Predictions of a model fitted to DFT (not calculations):

- intermetallic Er2CuAl (space group P4/mmm, No. 123), (110) facet: an ML model of the study of adsorption in HSE06+D4 (starting from r²SCAN's structures) HSE06+D4 adsorption energy of hydrogen -0.97 eV
- β-Al0.25In0.5Ga1.25O3/β-AlIn0.25Ga0.75O3 on β-Ga2O3(−201): an ML model of a dielectric-dependent hybrid with spin–orbit coupling (remark: this method failed a lab check) VBM of the first layer relative to the second layer 0.44 eV